# A fitted model's guesses for real and hypothetical materials (not calculations)

ML-r2SCAN+U run on BiTi2O5 (#123) finished: predicted band gap = 0.00 eV
ML-r2SCAN meta-GGA run on LaNiRuSb2 (#129) finished: energy of formation = -0.71 eV per atom